Approximate values from a learned model for possibly hypothetical materials (not simulated directly)

At the ML-DFT-HSE06 level, Eu3CuIr2S8 (R-3m) shows an estimated energy band gap of 0.00 eV.
At the ML-DFT-HSE06 level, Tb$_6$SiSe$_3$S$_2$ (#12) (remark: 4f levels left out) shows an estimated energy band gap of 0.00 eV.
According to ML-DFT-HSE06, AgYMnWO$_6$ (#4) has an estimated energy band gap of 3.10 eV.
According to ML-DFT-HSE06, Ca$_3$Sb$_4$O$_{12}$ (#229) has an estimated energy band gap of 0.00 eV.
According to ML-DFT-HSE06, MgScCuW$_3$O$_{12}$ (#15) has an estimated energy band gap of 2.19 eV.
According to ML-DFT-HSE06, Na2Cr2O7 (P21/c) has an estimated energy band gap of 4.06 eV.
At the ML-DFT-HSE06 level, Ba$_3$LaTi$_2$Ir$_9$ (#164) shows an estimated energy band gap of 0.00 eV.
At the ML-DFT-HSE06 level, Co3Ti15N11 (P4/mmm) shows an estimated energy band gap of 0.00 eV.
According to ML-GW (G0W0 from r2SCAN), ClScO2 (R-3m) has an estimated energy band gap of 5.42 eV.
According to ML-DFT-HSE06, BaNiPdBi$_2$ (#11) has an estimated energy band gap of 0.00 eV.
At the ML-DFT-HSE06 level, YIn(AsO4)2 (I-4m2) shows an estimated energy band gap of 4.60 eV.
According to ML-DD-r2SCANH with spin-orbit coupling, BaCa$_2$ZrTe$_7$ (#58) has an estimated energy band gap of 1.00 eV.